Estimates, from a fitted model

# ML-estimated lattice parameter c [Å]; ML-estimated highest phonon frequency [cm^-1]
rubidium barium copper fluoride RbBa2Cu2F9 (space group R-3m) 14.62 546
LuYFe2O6 (space group P63cm) 12.06 679
Bi2Ba3Br2O5 (space group I4/mmm) 20.31 560
PrCuSi3 (space group I4mm) 11.33 396
lutetium iridium germanide LuIr6Ge4 (space group P-6m2) 4.589 293
F6K2Sn (space group P-3m1) 4.411 577
CoMn6Ge6 (space group P6/mmm) 6.76 329
CsBS2 (space group R-3c) 9.45 1064
lithium ytterbium phosphide Li3YbP2 (space group P-3m1) 7.04 393
praseodymium iridium germanide PrIrGe3 (space group I4mm) 9.86 275
barium calcium iron phosphide Ba0.31Ca0.69Fe2P2 (space group I4/mmm) 11.93 398
lutetium iron nickel silicide LuFe1.9Ni0.1Si2 (space group I4/mmm) 11.16 433
Nd0.39La1.61Ni7 (space group P63/mmc) 12.14 274
SrAl2C2 (space group P-3m1) 6.43 605
titanium iron antimonide Ti6FeSb2 (space group P-62m) 2.961 304
iron bismuth oxide FeBi2O5 (space group P4/ncc) 8.29 684
RhSbCu (space group P-62m) 4.200 236
ZrCoN (space group P42/mmc) 5.07 535
YCu2P2 (space group I4/mmm) 8.52 358
PtCaKS3F (space group P-62m) 7.98 481
silver rhenium sulfide AgReS4 (space group I41/a) 11.01 481
TbTeGe (space group P63mc) 10.74 203
magnesium zinc germanide MgZn2Ge2 (space group I4/mmm) 10.19 251
Pb2P3Ag3SrO9 (space group R3m) 13.68 990
lanthanum nitride LaN2 (space group I4/mmm) 9.56 1313
Al0.96B0.04N (space group P63mc) 5.95 832
YbTl2 (space group P-3m1) 5.85 120
GaTa3SiO11 (space group R-3c) 11.26 1060
intermetallic NdTb5 (space group P6/mmm) 8.90 128
ErGaPd4 (space group P6/mmm) 5.93 259
Ba0.2CoCu2O2S2Sr1.8 (space group I4/mmm) 19.32 536